orthorhombic Rb<sub>4</sub>Ni<sub>2</sub>Se<sub>6</sub>S [Pbca] by ML-DFT-HSE06 -> clamped-ion dielectric permittivity ε(∞) 4.88
orthorhombic MgZnHg<sub>4</sub>Te<sub>3</sub>S<sub>3</sub> [Cmc2<sub>1</sub>] by ML-DFT-HSE06 -> clamped-ion dielectric permittivity ε(∞) 7.82
trigonal Ba<sub>3</sub>LaAlS<sub>6</sub> [P3m1] by ML-r2SCAN and r2SCAN+rVV10 -> clamped-ion dielectric permittivity ε(∞) 4.83
monoclinic Tl<sub>8</sub>HfMo<sub>6</sub>O<sub>24</sub> [C2/m] by ML-DFT-r2SCAN -> clamped-ion dielectric permittivity ε(∞) 4.09
orthorhombic LiAl<sub>7</sub>O<sub>2</sub>N<sub>6</sub> [Pnn2] by ML-DFT-HSE06 -> clamped-ion dielectric permittivity ε(∞) 3.68
hexagonal Rb<sub>2</sub>NaAu<sub>3</sub>(CN)<sub>6</sub> [P6<sub>3</sub>/mmc] by ML-DFT-HSE06 -> clamped-ion dielectric permittivity ε(∞) 2.91
monoclinic HgSbSe [P2<sub>1</sub>/c] by ML-DFT-HSE06 -> clamped-ion dielectric permittivity ε(∞) 12.8
triclinic K<sub>3</sub>TaNb<sub>2</sub>(AlO<sub>3</sub>)<sub>6</sub> [P-1] by ML-HSE06, on the structure from r2SCAN -> ion-clamped dielectric constant from the HSE06 hybrid functional 2.72